Estimates from a network trained on simulations for possibly hypothetical materials (not calculations)

[ML-HSE06] Ge1 N1 O4 (I4_1md): ion-clamped dielectric constant = 3.61
[ML-r²SCAN] B1 Na1 O6 Si2 (P2_12_12_1): ion-clamped dielectric constant = 2.47
[ML-HSE06] barium yttrium iridium oxide Ba3YIrO6 (R-3c): ion-clamped dielectric constant = 4.37
[ML-HSE06, on the structure from r²SCAN] Ge2 N3 Np5 O3 Te2 (P-1): ε_∞ (HSE06) = 10.9